Note: every value here is a machine-learned estimate of the named method's result; none was calculated or measured. Some random noise has been added.

Using ML-estimated r2SCAN, we find that the separation energy per unit area (after relaxation, impurity kept on the side that minimizes the energy) for the interface between W(110) and Ni2Si(210) (Co2Si structure) containing F at a coverage of 0.39 ML (remark: not checked against measurements) is 1.44 J/m².
The value we adopt for the ML-estimated r2SCAN relaxed work of separation of a film of Au(111) on Sr-ended orthorhombic perovskite-type SrHfO3(101) with 13.6 Cl atoms per square nanometre at the interface (remark: not checked against measurements) is 0.7 J/m2.
With the ML-estimated r2SCAN+rVV10 functional, the relaxed separation work (lower of the values for leaving the impurity on the film or on the substrate) for Sn(100)/Fe2P-type Pd2Si(11-21) with Zr at a coverage of 1.25 ML between film and substrate (remark: this method has passed no lab check, and failed one on pairs that react) works out to 3.3 J/m2.
The ML-estimated r2SCAN prediction for the work of separation (relaxed, with the impurity staying on whichever surface gives the lower energy) of CuAl2-type Ni2B(101) coated with Pt(111), with 1.4e15 atoms/cm² of Cl at the boundary (remark: not checked against measurements) is 1.24 J/m2.
The value we adopt for the ML-estimated r2SCAN+rVV10 relaxed separation energy per unit area of an overlayer of TiN(001) on TiSi(210) (FeB structure) with C at a coverage of 0.40 ML at the buried interface (remark: this method has passed no lab check, and failed one on pairs that react) is about 1.3 J/m².
Entry for K(110) deposited over 6.3 Cl atoms per square nanometre on Hf-ended aluminium diboride-type HfB2(0001) (remark: not checked against measurements): ML-estimated r2SCAN relaxed separation work = about 0.6 J/m².
This section concerns the Fe(110)/B-ended TiB2(0001) (aluminium diboride structure) stack with an amount of Cl equivalent to 0.44 ML between the layers (remark: this method has passed no lab check, and failed one on pairs that react), whose work of separation (relaxed, with the impurity staying on whichever surface gives the lower energy) in ML-estimated r2SCAN+rVV10 is about 1.3 J/m².
